Machine-learning estimates, not calculations

Compound & Symmetry & Case & Functional & Remark & Result \\
\hline
monoclinic HfO2 & - & Na atom at an interstitial site beside a Cu interstitial & estimated HSE06 & - & binding energy (positive if they attract) (Cu_i(-1) + Na_i(+1) → Cu_i–Na_i(0)) 0.63 eV \\
bulk hexagonal BN & - & 1NN complex of Ni on the B sublattice with a single Ni atom replacing B & estimated HSE06 & - & complex binding energy, Ni_B(-2) + Ni_B(-2) → Ni_B–Ni_B(-4) -1.02 eV \\
β-Ga2O3 & - & Mg on Ga's site next to interstitial Mn & ML-estimated HSE06 & - & binding energy of the 0 complex 0.67 eV \\
4H-SiC & - & S on C's site next to Ti on C's site & ML-HSE06 & - & reaction energy gain for S_C(0) + Ti_C(-1) → S_C–Ti_C(-1) 0.56 eV \\
diamond (C) & - & nearest-neighbor pair of interstitial fluorine and aluminum substituting for carbon & surrogate HSE06 & shallow levels aren't counted & E(0/-1) − E_VBM 1.68 eV \\
wurtzite AlN & P63mc & As on N's site next to Ga on Al's site & surrogate HSE06 & - & defect-pair binding energy for As_N(+3) + Ga_Al(0) → As_N–Ga_Al(+3) 0.4 eV \\
HfZrO4 & Pc & single Y atom replacing Zr paired with one Cu atom in place of a host Hf atom at nearest-neighbour distance, an ordered alloy & estimated HSE06 & shallow levels aren't counted & +1/0 level, VBM-referenced 0.58 eV \\
InGaZnO4 & P2/m & nearest-neighbour configuration of the Ga vacancy and the La-on-In substitution, an ordered alloy & ML-estimated HSE06 & - & complex binding energy, La_In(+1) + v_Ga(0) → La_In–v_Ga(+1) 1.14 eV \\
wurtzite GaN & - & Cl_N substitutional defect and a single Si atom replacing Ga side by side & estimated HSE06 & - & binding energy (positive if they attract) (between neutral defects) 0.13 eV \\
Al2O3 & R-3c & +3 state of the Pd interstitial, corundum & ML-r2SCAN & - & energy barrier for diffusion (excluding formation) 3.28 eV \\
monoclinic ZrO2 & - & Na on Zr's site next to Te on O's site & ML-estimated HSE06 & - & defect-pair binding energy for Na_Zr(+1) + Te_O(+4) → Na_Zr–Te_O(+5) 4.62 eV \\
rutile GeO2 & P42/mnm & Cd_Ge-Ti_Ge pair & estimated HSE06 & - & complex binding energy, Cd_Ge(+1) + Ti_Ge(0) → Cd_Ge–Ti_Ge(+1) 0.21 eV \\